Machine-learning estimates, not calculations

surrogate r2SCAN+rVV10 gives face-centered cubic Pd(100) covered by tetragonal ZrSiS(001) an ideal work of separation of 2.11 J/m².

surrogate r2SCAN+rVV10 gives rhombohedral Sb(0001) covered by tetragonal TaO₂(110) an ideal work of separation of 0.51 J/m².

surrogate r2SCAN+rVV10 predicts that cubic V₃Ge(110) covered by tetragonal Pt₂Si(100) has an ideal work of separation of 4.66 J/m².

surrogate r2SCAN+rVV10 gives cubic PbS(110) covered by cubic CaS(100) an ideal work of separation of 0.56 J/m².

surrogate r2SCAN+rVV10 predicts that orthorhombic Sr₂Sn(100) covered by face-centered cubic Pd(100) (remark: this method failed a lab check: work of separation) has an ideal work of separation of 2.31 J/m².

surrogate r2SCAN+rVV10 gives B2 ThTe(110) covered by fluorite-type PtIn₂(110) an ideal work of separation of 1.78 J/m².

surrogate r2SCAN+rVV10 predicts that the polar orthorhombic hafnia-type ZrO₂(110)/Ce(111) interface (remark: this method failed a lab check: a work of adhesion's change between two substrates) has an ideal work of separation of 2.05 J/m².

surrogate r2SCAN+rVV10 predicts that rutile-type RuO₂(110) covered by tetragonal Cr₅B₃(112) has an ideal work of separation of 4.33 J/m².

surrogate r2SCAN+rVV10 predicts that monoclinic Cu₂SnS₃(010) covered by face-centered cubic Pt(111) (remark: this method failed a lab check: work of separation) has an ideal work of separation of 2.21 J/m².

surrogate r2SCAN+rVV10 gives CuPd(110) on LaScO3(100) (orthorhombic perovskite structure) (remark: this method failed a lab check: a work of adhesion's change between two substrates) an ideal work of separation of 1.34 J/m².

surrogate r2SCAN+rVV10 predicts that tetragonal Ni₂B(110) covered by hexagonal Ta₂AlC(0001) has an ideal work of separation of 5.37 J/m².

surrogate r2SCAN+rVV10 gives P42/mnm IrO2(101) on R-3m MgB9N(10-11) (remark: this method failed a lab check: work of separation) an ideal work of separation of 3.37 J/m².

surrogate r2SCAN+rVV10 predicts that orthorhombic Ag₃Sn(100) covered by α-Ti₃AlC₂(0001) has an ideal work of separation of 3.54 J/m².

surrogate r2SCAN+rVV10 predicts that rhombohedral CaCN₂(11-20) covered by tetragonal InGaP₂(100) [zincblende (110)] has an ideal work of separation of 0.9 J/m².

surrogate r2SCAN+rVV10 predicts that cubic ZnTe(110) covered by hexagonal Pt₂B(0001) (remark: this method failed a lab check: work of separation) has an ideal work of separation of 1.51 J/m².

surrogate r2SCAN+rVV10 predicts that cubic FeS₂(100) covered by hexagonal NbAu₂(11-20) (remark: this method failed a lab check: work of separation) has an ideal work of separation of 1.99 J/m².

surrogate r2SCAN+rVV10 predicts that cubic RbF(100) covered by cubic ZrIr₃(100) (remark: this method failed a lab check: work of separation) has an ideal work of separation of 1.08 J/m².

surrogate r2SCAN+rVV10 gives Pm-3m PdCu3(110) on Ibam Ba2ZnBi2(110) (remark: this method failed a lab check: work of separation) an ideal work of separation of 1.57 J/m².

surrogate r2SCAN+rVV10 gives B1 LiH(100) covered by wurtzite-derived Mg₂PN₃(100) an ideal work of separation of 0.6 J/m².

surrogate r2SCAN+rVV10 gives ζ-Fe2N-type V₂C(110) covered by B2 HoHg(100) an ideal work of separation of 3.59 J/m².

surrogate r2SCAN+rVV10 gives monoclinic NbAs₂(20-1) covered by monoclinic Nb₂Se(001) an ideal work of separation of 1.86 J/m².

surrogate r2SCAN+rVV10 gives Pnma Ru2Si(001) on P42/nmc ZrO2(001) (remark: this method failed a lab check: work of separation) an ideal work of separation of 1.45 J/m².

surrogate r2SCAN+rVV10 gives cubic CsF(100) covered by tetragonal GeO₂(110) an ideal work of separation of 0.48 J/m².

surrogate r2SCAN+rVV10 predicts that cubic CuI(100) covered by rhombohedral Ti₈C₅(01-12) (remark: this method failed a lab check: work of separation) has an ideal work of separation of 1.23 J/m².